Estimated by a model fitted to DFT

orthorhombic YCuS2 (100) grown on tetragonal LuVO4 (110) by estimated r2SCAN+rVV10 → work of separation 0.69 J/m2